Estimates from a network trained on simulations for real and hypothetical materials:

## SrLaSnSbO7 [No. 74], Sn vacancy migration, ion charge: 2, path: the easiest
ML-HSE06 on a learned potential's paths results
migration energy barrier: 2.79 eV